Output of a DFT surrogate for materials that may not exist (not simulated directly):

Task: estimate the ML-r²SCAN+rVV10 result for amorphous Sn₁₃In₈₇ (remark: a learned potential made the glass).
Answer: density 6.47 g/cm3

Task: estimate the ML-r²SCAN+rVV10 result for amorphous Ge₁₈As₂Si₅₃Te₂₇ (remark: a learned potential made the glass).
Answer: density 4.09 g/cm3

Q: What does ML-r²SCAN+rVV10 give for amorphous Ga₀.₇₄La₀.₂₁Al₀.₀₅O₀.₈₁₄N₀.₄₅₈ (remark: a learned potential made the glass)?
A: The density is 5.50 g/cm3.

Q: What does ML-DFT-r2SCAN give for amorphous Fe86Zr14 (remark: a learned potential made the glass)?
A: The density is 7.51 g/cm3.

Task: estimate the ML-DFT-r2SCAN result for amorphous Co₆₈Fe₉B₂₃ (remark: a learned potential made the glass).
Answer: density 8.18 g/cm3

Q: What does ML-r²SCAN+rVV10 give for amorphous S₁₇Nb₈₃ (remark: a learned potential made the glass)?
A: The density is 7.76 g/cm3.

Q: What does ML-r²SCAN+rVV10 give for amorphous Ga₂₈Ge₄Se₆₈ (remark: a learned potential made the glass)?
A: The density is 4.56 g/cm3.

Task: estimate the ML-r²SCAN+rVV10 result for amorphous La₂₀Sb₇Te₇₃ (remark: a learned potential made the glass).
Answer: density 5.81 g/cm3

Task: estimate the ML-DFT-r2SCAN result for amorphous Fe₄₆Ni₃₂B₂₂ (remark: a learned potential made the glass).
Answer: density 7.72 g/cm3

Q: What does ML-r²SCAN+rVV10 give for amorphous Sb₃₈Ge₁₈S₄₄ (remark: a learned potential made the glass)?
A: The density is 4.38 g/cm3.

Q: What does ML-r²SCAN+rVV10 give for amorphous Si47La42Mg11 oxynitride with 55% N (remark: a learned potential made the glass)?
A: The density is 4.77 g/cm3.

Task: estimate the ML-r²SCAN+rVV10 result for amorphous Si₀.₅₄Mg₀.₄₆O₁.₀₀₈N₀.₃₅₄ (remark: a learned potential made the glass).
Answer: density 2.84 g/cm3

Q: What does ML-r²SCAN+rVV10 give for amorphous Sb₆₃As₁₄S₁₆Se₇ (remark: a learned potential made the glass)?
A: The density is 5.51 g/cm3.

Task: estimate the ML-r²SCAN+rVV10 result for amorphous Al₆Te₉₀As₄ (remark: a learned potential made the glass).
Answer: density 5.54 g/cm3

Task: estimate the ML-r²SCAN+rVV10 result for amorphous Ge₂₂P₄Te₇₄ (remark: a learned potential made the glass).
Answer: density 5.35 g/cm3

Task: estimate the ML-DFT-r2SCAN result for amorphous Mo60Al12Y11Zr17 (remark: a learned potential made the glass).
Answer: density 7.66 g/cm3